| compound | symmetry | case | theory | remark | result |
|---|---|---|---|---|---|
| amorphous Si24Ge18S58 | - | - | ML-r2SCAN with HSE06's shift | a learned potential made the glass; this method failed a lab check | predicted Tauc gap 2.00 eV |
| TiCu/4H-SiC(0001) interface | - | - | ML-DFT-r2SCAN | - | interface energy 1.09 J/m² |
| interface of La0.5Y0.5ScO3 with SrGeO3, strained to NdScO3 (001) | - | - | an ML model of a dielectric-dependent hybrid with spin–orbit coupling | this method failed a lab check | hole barrier from the first layer into the second -0.16 eV |
| Ga/AlSb(110) interface | - | - | ML-DFT-r2SCAN | - | interface energy 0.62 J/m² |
| Na6W3O20Te4 | C2/c | Ti_W defect | ML-r2SCAN with HSE06 band edges | further charges may be stable | transition level above valence band (0/-1) 1.61 eV |
| ZnGeO3 | R3c | Ga on Zn's site | ML-r2SCAN with HSE06 band edges | further charges may be stable | transition level above valence band (+1/0) 3.67 eV |
| SnTi3Hf8O24 | I-42d | - | ML-DFT-r2SCAN | - | bulk modulus 208 GPa |
| MnCoNiLi3O6 | C2 | - | ML-r2SCAN+U | - | formation energy -1.85 eV/atom |
| SO3 | P212121 | - | ML-DFT-r2SCAN | - | static dielectric constant 4.67 |
| In5MgRh4 | P4/mmm | - | ML-DFT-r2SCAN | - | bulk modulus 128 GPa |
| Tl2SiO5 | Pnnm | (010) surface, from the bulk band edges | ML-DFT-HSE06 | - | ionization potential 8.38 eV |
| LaRhSe | P213 | V_La defect | ML-DFT-HSE06 | further charges may be stable | transition level above valence band (+1/0) 0.24 eV |